Estimates, from a fitted model

# ML-estimated melting point [K]; ML-estimated characteristic Debye temperature [K]; ML-estimated coefficient of thermal conductivity [W/(cm K)]; ML-estimated elastic modulus [GPa]
HRuO2 (Fm-3m) 1300, 500, 0.20, 186
Pm2S3 2000, 310, 0.020, 98
BaBi2S4 1200, 190, 0.0068, 45.3
Li2CoC2Cl6 510, 220, 0.014, 20.2
GePd5 1400, 270, 0.25, 138
Ba3Br2Ge 1300, 170, 0.0080, 33.4
K10Nd3I19Cl2 830, 120, 0.0045, 15.1
Zr2In9Rh3O22 1900, 410, 0.031, 176
MgTl2AgF5 840, 220, 0.0079, 52
RbS4 520, 170, 0.011, 16.1
FeSiPt (P63/mmc) 1400, 290, 0.063, 178
Ba2Pb(BiO3)2 1300, 200, 0.011, 58
RhN 1700, 460, 0.51, 268
RbZn2 580, 150, 0.15, 20.2
TaI5 660, 99, 0.0069, 18.3
PdBa 1200, 160, 0.014, 40.3
ErMn4Al8 1500, 490, 0.14, 184
Sn0.51In0.49Bi2Te4 840, 150, 0.0055, 45.8
TbSe2 1800, 250, 0.10, 97
NaCs2H6N3 520, 220, 0.011, 25.5
NiRh3 1900, 460, 1.0, 316
AsF3 300, 190, 0.013, 16.8
Rb1.05Tl0.95TeBr6 710, 110, 0.0035, 16.2
ZrAl2Ga 1700, 510, 0.46, 198
KHf2N3 2300, 380, 0.10, 200
ordered Ba0.2Ca0.8O 2600, 510, 0.047, 159
SiCr2O5 2200, 680, 0.065, 242
Cs2Si(ScS3)2 1500, 240, 0.011, 47.6
Nb4CoTe8 1400, 210, 0.018, 85
La2FeS4 1800, 290, 0.013, 83
SrIr 1500, 170, 0.15, 65
CdC4N8H6 520, 280, 0.020, 23.4